Note: every value here is a machine-learned estimate of the named method's result; none was calculated or measured. Some random noise has been added.

At the ML-r2SCAN level, the best-site segregation energy for a single Cu interstitial at the junction of V3Pd and Si(110) (remark: an idealized interface) is -1.8 eV.
The short answer is that the ML-r2SCAN work of separation after relaxation for the NiAl(110)/Al-ended Ti2AlC(0001) (211 MAX structure) interface after the addition of H at 0.62 monolayer coverage (remark: not checked against measurements) is about 1.3 J/m2.
In the case of the Se-on-Si substitution with substitutional Sb on the Si site as its nearest neighbour in SiGe, ordered as zinc blende (the real alloy is random), the pair binding strength (energy by which the neutral pair lies below its separate neutral constituents) from ML-HSE06 is 0.4 eV.
The ML-HSE06 number for the neutral binding energy (referenced to the two isolated neutral defects, positive if pairing is favoured) of the As-on-N substitution next to Li substituting for Si in β-Si3N4 is 4.1 eV.
System: interstitial O added to the Zn4V cluster in Ge; functional: ML-HSE06; trap binding energy (last interstitial only, all species neutral, positive if trapped): 2.7 eV.
[ML-HSE06] The pairing energy (isolated neutral defects minus neutral pair, positive if bound) for substitutional Cu on the Ge site and As on the Si sublattice on neighbouring sites in SiGe is 1.7 eV.
Modelling the B_Sn substitutional defect and Be occupying one Sn site on neighbouring sites in SnO2 (remark: all defects neutral) with ML-HSE06, one finds that the pair binding energy is about 0.4 eV.
In the case of an extra Au atom between lattice sites trapped by a single In4V defect in Ge (Fd-3m), the neutral-interstitial binding energy from ML-HSE06 is 2.4 eV.
We consider the Pb(111)/scheelite-type HfGeO4(112) stack with Mn impurities at 9.3e14 cm⁻² between the layers (remark: not checked against measurements), for which the ML-r2SCAN separation energy per unit area (after relaxation, impurity kept on the side that minimizes the energy) is 1.01 J/m2.
The ML-HSE06 number for the pair binding strength (energy by which the neutral pair lies below its separate neutral constituents) of one In atom in place of a host Ce atom next to Sc occupying one Ce site in CeO2 (Fm-3m) is about 0.4 eV.
Evaluating the segregation energy (dopant energy at the best interface site minus that inside the semiconductor) for the P-on-Si substitution placed at the TaS2-on-Si(001) interface (remark: an idealized interface) with ML-r2SCAN gives -0.6 eV.
This section concerns TiN(001) on Zr-ended orthorhombic perovskite-type SrZrO3(010) with F at an areal density of 13.4 nm^-2 between them (remark: not checked against measurements), whose relaxed work of separation (cost per unit area of detaching the film, with the impurity on the more favourable face) in ML-r2SCAN is 1.0 J/m2.
In ML-r2SCAN, the work of separation (relaxed separated slabs minus the joined interface, per unit area, with the impurity on its preferred side) associated with Na(110) on B-ended aluminium diboride-type ZrB2(0001) with 9.0 Cl atoms per square nanometre trapped beneath the film (remark: not checked against measurements) is about 1.1 J/m².
System: Cu(111) on paratellurite-type TeO2(101) with S at a coverage of 0.62 ML between them (remark: this method failed a lab check: a work of adhesion's change between two substrates); functional: ML-r2SCAN+rVV10; relaxed separation energy per unit area: 0.4 J/m².
The total binding energy (energy released on assembling the neutral cluster from isolated neutral defects) for a complex of one vacancy and three As and one P on adjoining lattice sites in Si, according to ML-HSE06, is 7.3 eV.
